Wherever a method is named below, the value is a machine-learned estimate of what it would give, not a calculation or measurement. Some random noise has been added.

For an interface holding Cr at 0.67 monolayer coverage between RuAl (110) and YAlO3 (100) (remark: not checked against measurements), surrogate r2SCAN gives the relaxed interfacial work of separation as 1.7 J m-2.
As for Ta (110) in contact with YTaO4 (010) across an interface containing 0.43 ML of S (remark: this method failed a lab check: a work of adhesion's change between two substrates), the relaxed interfacial work of separation with surrogate r²SCAN+rVV10 comes out at 0.4 J m-2.
For the Pt (001)/Li-terminated LiAlO2 (101) boundary decorated with 5.6e14 P atoms per square centimetre (remark: not checked against measurements), surrogate r2SCAN gives the work of separation as 0.7 J m-2.
Within surrogate r²SCAN+rVV10, the work of adhesion (energy per area to part the interface into relaxed surfaces, leaving the impurity where the energy is lower) for the interface between In (101) and RuSi (110) containing an amount of Cr equivalent to 1.36 ML (remark: this method has passed no lab check, and failed one on pairs that react) comes to 3.21 J m-2.
The predicted relaxed interfacial work of separation for Be (0001) in contact with B-terminated TaB2 (0001) across an interface containing 6.9 B atoms per square nanometre (remark: this method has passed no lab check, and failed one on pairs that react), using surrogate r²SCAN+rVV10, is about 2.2 J m-2.
